{"compound": "Ti4V2Fe3Mo3", "space_group": "Cmmm", "method": "ML-DFT (r2SCAN)", "fraction of incident sunlight absorbed by an opaque specimen [%]": 37.1}
{"compound": "Al2Ni9Hf", "space_group": "P4/mmm", "method": "ML-DFT (r2SCAN)", "fraction of incident sunlight absorbed by an opaque specimen [%]": 36.8}
{"compound": "Au4AlLa", "space_group": "Amm2", "method": "ML-DFT (r2SCAN)", "fraction of incident sunlight absorbed by an opaque specimen [%]": 36.8}
{"compound": "AlV4C2Te", "space_group": "R3m", "method": "ML-DFT (r2SCAN)", "fraction of incident sunlight absorbed by an opaque specimen [%]": 44.9}
{"compound": "AlIrBaMn", "space_group": "F-43m", "method": "ML-DFT (r2SCAN)", "fraction of incident sunlight absorbed by an opaque specimen [%]": 49.3}
{"compound": "AuCa3Mg8", "space_group": "R3m", "method": "ML-DFT (r2SCAN)", "fraction of incident sunlight absorbed by an opaque specimen [%]": 19.4}
{"compound": "Mg2CaSi2", "space_group": "P4/nmm", "method": "ML-DFT (r2SCAN)", "fraction of incident sunlight absorbed by an opaque specimen [%]": 51.0}
{"compound": "Rh12Ga10Cr2Al3", "space_group": "R3", "method": "ML-DFT (r2SCAN)", "fraction of incident sunlight absorbed by an opaque specimen [%]": 45.8}